# Approximate values from a learned model for possibly hypothetical materials

[ML-DFT (r2SCAN)] Sc₄Ga₃Cu₃As₂Se₉ in No. 194, one copper and one gallium atom with their lattice sites swapped, charge: 0: antisite pair formation energy (nearby sites) = 0.81 eV
[ML-DFT (r2SCAN)] RhGa–c-BN (110) interface: energy per unit interface area = 3.76 J m⁻²
[ML-HSE06 + spin-orbit coupling] Ga₀.₈₇₅In₀.₁₂₅As/GaSb heterojunction grown on In₀.₂₃₂₅Ga₀.₇₆₇₅As(001) (remark: this method failed a lab check): electron barrier from the first layer into the second layer = 0.53 eV
[ML-r2SCAN+rVV10] Ru (0001)–LaAlO₃ (11−20) (rhombohedral perovskite structure) interface (remark: this method failed a lab check): work of separation = 1.52 J m⁻²
[ML-r2SCAN with HSE06 band edges] Sc₂ZrTaN₅ in No. 36, nitrogen vacancy (VN), in the growth that favours it most (remark: further charges may be stable): defect formation energy at mid-gap = -0.75 eV
[an ML model of a dielectric-dependent hybrid + spin-orbit coupling] BaZrO₃/LaLuO₃ heterojunction grown on Ba₀.₅Sr₀.₅ZrO₃(001) (remark: this method failed a lab check): hole barrier from the first layer into the second layer = -0.62 eV
[ML-r2SCAN+rVV10 with HSE06 band edges] 1L-PtS₂ on a VSe₂ electrode (remark: this method failed a lab check): n-type barrier height = 0.94 eV
[ML-r2SCAN+rVV10] Ho₄ZnCu₂BS₆ in No. 119: bulk elastic modulus = 98 GPa